# Properties predicted by machine learning for known or invented materials (not calculations)

- La3CoSi3 (#2): ML-DFT-r2SCAN largest local spin moment inside an integration sphere 1.25 μB